Wherever a method is named below, the value is a machine-learned estimate of what it would give, not a calculation or measurement. Some random noise has been added.

The table lists the ML-HSE E$_{bind}$ for neutral pair from neutral constituents (positive means attraction) for a vacancy on the Zn sublattice paired with Zn-site W in cubic ZnS as 4.4 eV.
Checked the ML-r2SCAN+rVV10 relaxed separation work for a film of Ca(111) on N-terminated Ta₂N(11-21) (ε-Fe2N type) with 12.7 N atoms per square nanometre at the interface (remark: this method has passed no lab check, and failed one on pairs that react) and got 1.11 J m-2.
Evaluating the pair binding energy (neutral pair from neutral constituents, energy released on pairing) for Mo on Si's site next to Se on C's site in 4H-SiC (P63mc) with ML-HSE gives about 3.2 eV.
The ML-HSE E_bind (neutral pair from neutral constituents, positive = bound) for interstitial Sc paired with interstitial B in zinc-blende SiGe (ordered alloy) is 2.18 eV.
Evaluating the interstitial detachment energy (cost of moving the added interstitial far from the cluster, all species neutral) for an interstitial Cl atom added to a vacancy with three Te on neighbouring lattice sites in diamond-cubic Ge (Fd-3m) with ML-HSE gives about 2.3 eV.
Based on ML-HSE, the E_bind for neutral pair from neutral constituents (> 0 is attractive) for the Mo_{Ge}–Al_{i} center in Ge is estimated at about 1.7 eV.
The predicted complex binding energy (neutral pair from neutral constituents, energy released on pairing) for the (S_O–Li_i) defect complex in alpha-Al2O3 (R-3c), using ML-HSE, is -0.4 eV.
Within ML-r²SCAN, the best-site segregation energy for interstitial Cl at the interface between Pt and Si(110) (remark: an idealized interface) comes to about -4.8 eV.
Q: What is the ML-HSE binding energy (positive if they attract) (between neutral defects) for a defect pair of interstitial Co and Zr on the Si site in zinc-blende Si0.5Ge0.5 (F-43m, ordered mixed crystal)? A: 1.23 eV.
Property: segregation energy (best interface site versus semiconductor bulk, negative values favour pile-up); system: N substituting for Ge in the interfacial region of V₃Pt (relaxed from COD 1538794)/Ge(110) (remark: an idealized interface); ML-r²SCAN value: -2.69 eV.
We report the ML-r²SCAN relaxed film-substrate work of separation for Ni(111) deposited over a sheet density of 4.5e14 Cr atoms per cm² on ZnTiO₃(0001) (ilmenite type) (remark: not checked against measurements) as about 2.1 J m-2.
The interface segregation energy (referenced to the dopant inside the semiconductor, negative if the best interface site attracts it) for a single Nb interstitial at the interface of ZrVSi (relaxed from COD 9008332) on Si(001) (remark: an idealized interface), according to ML-r²SCAN, is -1.76 eV.
In ML-r²SCAN, the relaxed film-substrate work of separation associated with an overlayer of Au(001) on Ru-terminated RuSi(111) (caesium chloride type) with Cl impurities at 9.4e14 cm⁻² at the buried interface (remark: not checked against measurements) is about 0.2 J m-2.
The neutral complex binding energy for one Mo atom adsorbed on the sheet next to Ti occupying one W site in 1L WSe₂, according to ML-HSE, is 1.77 eV.
For a system consisting of a vacancy of Si next to interstitial S in zinc-blende SiGe (F-43m, an ordered alloy), the ML-HSE binding energy (neutral pair from neutral constituents, positive means attraction) is 3.2 eV.
